Estimated by a model fitted to DFT

## Ni3Si(110)/Nb5Si3(100) interface
surrogate r²SCAN+rVV10 results
work of separation W_sep: 5.1 J/m2

## Ir(001)/Al-terminated AlB2(0001) stack
surrogate r²SCAN+rVV10 results
remark: this method has passed no lab check, and failed one on pairs that react
work of separation W_sep: 6.18 J/m2

## Nb(110)/PtCoO2(11−20) stack
surrogate r²SCAN+rVV10 results
remark: this method has passed no lab check, and failed one on pairs that react
work of separation W_sep: 4.14 J/m2

## HfTe2(0001)/Pt3Ge2(100) interface
surrogate r²SCAN+rVV10 results
work of separation W_sep: 1.17 J/m2

## Fe(110)/NaTaO3(001) stack
surrogate r²SCAN+rVV10 results
remark: this method failed a lab check: a work of adhesion's change between two substrates
work of separation W_sep: 1.45 J/m2

## Ta2Te3(20-1)/Mn5Ge3(10-10) interface
surrogate r²SCAN+rVV10 results
work of separation W_sep: 0.7 J/m2

## ZrAl3(001)/Ag(110) interface
surrogate r²SCAN+rVV10 results
work of separation W_sep: 2.35 J/m2

## Pt(111)/V-terminated V3Si(111) stack
surrogate r²SCAN+rVV10 results
remark: this method has passed no lab check, and failed one on pairs that react
work of separation W_sep: 5.32 J/m2